Surrogate-model predictions

MgAu(111)/ZrNi$_{3}$(0001) was studied in estimated r2SCAN+rVV10, where its work of separation equals 2.73 J m⁻².
Within estimated r2SCAN+rVV10, MoGe$_{2}$(001)/Mo(110) is found to have a work of separation of 4.14 J m⁻².
WN(0001)/hexagonal CdS(0001)B was studied in estimated r2SCAN+rVV10 (remark: this method failed a lab check: work of separation), where its work of separation equals 3.15 J m⁻².
Within estimated r2SCAN+rVV10, P63/mmc TiSe(10-10) on Fm-3m Pd(110) is found to have a work of separation of 2.56 J m⁻².
Within estimated r2SCAN+rVV10, Ca(111)/TaSi$_{2}$(10$\bar{1}$0) is found to have a work of separation of 2.44 J m⁻².
NiSi$_{2}$(111)/Mo(110) was studied in estimated r2SCAN+rVV10, where its work of separation equals 3.88 J m⁻².
RbI(100)/Li$_{3}$P(0001) was studied in estimated r2SCAN+rVV10, where its work of separation equals 0.27 J m⁻².
Within estimated r2SCAN+rVV10, rhombohedral Al$_{2}$O$_{3}$(01$\bar{1}$2)/CdSiAs$_{2}$(101) is found to have a work of separation of 0.37 J m⁻².
Ta$_{2}$N(10$\bar{1}$0)/ZnP$_{2}$(001) was studied in estimated r2SCAN+rVV10 (remark: this method failed a lab check: work of separation), where its work of separation equals 2.31 J m⁻².
Within estimated r2SCAN+rVV10, Mo$_{2}$C(010)/Ba$_{2}$PCl(0001) (remark: this method failed a lab check: work of separation) is found to have a work of separation of 1.18 J m⁻².
SmRh(100)/IrO$_{2}$(110) was studied in estimated r2SCAN+rVV10, where its work of separation equals 4.73 J m⁻².
Within estimated r2SCAN+rVV10, LaCuO$_{3}$(01$\bar{1}$2)/HfIr$_{3}$(100) is found to have a work of separation of 6.09 J m⁻².
AgYTe$_{2}$(001)/CaMoO$_{4}$(001) was studied in estimated r2SCAN+rVV10, where its work of separation equals 0.81 J m⁻².
Within estimated r2SCAN+rVV10, Zr(0001) on SnO2(110) (rutile structure) (remark: this method failed a lab check: a work of adhesion's change between two substrates) is found to have a work of separation of 4.62 J m⁻².
hexagonal NbN(10$\bar{1}$1)/NiSi(001) was studied in estimated r2SCAN+rVV10, where its work of separation equals 3.59 J m⁻².
C2/m NbAs2(001) on Fddd TiSi2(111) was studied in estimated r2SCAN+rVV10, where its work of separation equals 2.8 J m⁻².